crystal  theory  remark  work of separation W_sep [J/m²]
yttrium(0001) on top of B-ended vanadium diboride (0001)  ML-r²SCAN+rVV10  this method failed a lab check  4.9